Properties predicted by machine learning for materials that may not exist (not calculations)

crystal  symmetry  method  ionization energy [eV]
Ga2SnTe(106)  I-42d  ML-r²SCAN  4.6